Crystal, Symmetry, Theory, Estimated band gap [eV]
CaI2·H2N, Pnma, ML-HSE, 4.61